Surrogate-model predictions

crystal & functional & remark & interfacial work of separation [J/m^2] \\
\hline
bcc Nb(110)/monazite-type LaVO$_{4}$(001) & estimated r2SCAN+rVV10 & this method failed a lab check: work of separation & 2.18 \\
Pnma GeS(100) on Pbam Ca2SnO4(101) & estimated r2SCAN+rVV10 & - & 0.56 \\